Machine-learning estimates for known or invented materials (not first-principles results)

Task: estimate the ML-DFT (r2SCAN) result for Hf16AlAgPd3Au3 (No. 123).
Answer: Pugh's ratio B/G 2.2

Q: What does ML-DFT (r2SCAN) give for CuIn(BF4)2 (No. 147)?
A: The energy offset of the second conduction band from the first is 1.9 eV.

Q: What does ML-r²SCAN+rVV10 give for Li2CaSiS4 (No. 31)?
A: The E-modulus is 52 GPa.

Q: What does ML-r²SCAN+rVV10 give for rock salt-type LiF(001) covered by Sn(100) (remark: this method failed a lab check)?
A: The W_adh (upper limit 2 × metal surface energy) is 0.26 J/m^2.

Task: estimate the ML-DFT (r2SCAN) result for LiAg3O4 (P2/m) (remark: probably metallic, and in good metals electrons carry most of the heat).
Answer: minimum lattice thermal conductivity κ_min 0.82 W m⁻¹ K⁻¹

Task: estimate the ML-DFT (r2SCAN) result for BaAg2Zn10 (No. 69).
Answer: fraction of daylight transmitted by a 10-nm-thick film 19 %

Task: estimate the ML-DFT (r2SCAN) result for Sc4HfN4 (R-3m).
Answer: min. plasma freq. 1.9 eV

Q: What does ML-hybrid DFT (HSE06) give for SnTa4O12 (No. 60)?
A: The predicted minimum direct band gap is 4.6 eV.